# Approximate values from a learned model for possibly hypothetical materials (not first-principles results)

Q: What does ML-HSE06 + SOC give for the junction between GaSb₀.₇₅As₀.₂₅ and Ga₀.₄₃₇₅In₀.₅₆₂₅P, pseudomorphic on Si₀.₇₅Ge₀.₂₅(001)?
A: The estimated band gap Eg of In₀.₅₆₂₅Ga₀.₄₃₇₅P is 1.69 eV.

Q: What does ML-HSE06 + SOC give for the junction between germanium and In₀.₁₂₅Al₀.₀₆₂₅Ga₀.₈₁₂₅As₀.₄₃₇₅P₀.₅₆₂₅, pseudomorphic on Si₀.₅₉Ge₀.₄₁(001)?
A: The estimated band gap Eg of In₀.₁₂₅Al₀.₀₆₂₅Ga₀.₈₁₂₅As₀.₄₃₇₅P₀.₅₆₂₅ is 1.74 eV.